README: all listed values are machine-learned estimates of what the stated method would give and should not be cited as calculations or measurements. Some random noise has been added.

The surrogate HSE06 complex binding energy (neutral pair from neutral constituents, positive means attraction) for Sr on the Si site neighboring a vanadium interstitial defect in zinc-blende Si0.5Ge0.5 (ordered alloy structure) is 2.2 eV.
The surrogate HSE06 functional places the binding energy (positive if they attract) (between neutral defects) for N on Si's site next to interstitial Pt in diamond cubic Si (Fd-3m) at 1.7 eV.
Estimated pairing energy for neutral pair from neutral constituents (isolated defects minus complex) for As on Ge's site next to Cu on Ge's site in diamond-cubic Ge (Fd-3m) (surrogate HSE06): about 1.0 eV.
The binding energy (positive if they attract) (between neutral defects) obtained with surrogate HSE06 for Ca on Ge's site next to Cd on Ge's site in diamond-cubic Ge (Fd-3m) is about 1.24 eV.
Our surrogate HSE06 estimate of the binding energy for neutral pair from neutral constituents (positive if bound) for the Mg–Mn complex (Mg$_{\mathrm{Si}}$–Mn$_{\mathrm{i}}$) in Si (elemental silicon) is about 2.03 eV.
With exchange and correlation described by surrogate HSE06, the incremental binding energy (separate cluster and interstitial minus the combined complex, all neutral) for an extra Mn atom between lattice sites bound to a vacancy whose nearest neighbours include two Ga in diamond cubic Si is 2.2 eV.
[surrogate HSE06] The total binding energy (neutral cluster relative to all its separate neutral parts, positive if bound) for the vacancy-centred B3BiV cluster in α-germanium is 2.1 eV.
Surrogate HSE06 predicts the binding energy (positive if they attract) (between neutral defects) for an Al_Si-Sc_Si pair in zinc-blende Si0.5Ge0.5 (ordered alloy phase) to be 0.6 eV.
Here the binding energy Eb (> 0 is attractive) for neutral defects for the cobalt–hafnium complex (Co_i–Hf_i) in Si is given by surrogate HSE06 as 1.5 eV.
Surrogate HSE06 predicts the binding energy (positive if they attract) (between neutral defects) for C on Si's site next to N on Si's site in diamond cubic Si (Fd-3m) to be 0.8 eV.
